# Values estimated by a neural network for real and hypothetical materials

Calculations on ZrSnSeS3 (space group Pmn21) with ML-r2SCAN+SOC yield a r2SCAN band gap with spin-orbit coupling of 0.38 eV.
With ML-r2SCAN+U, we obtain for MgNb2V2O8 (space group P-4m2) a max. atomic-sphere spin moment ms of 2.07 μ_B.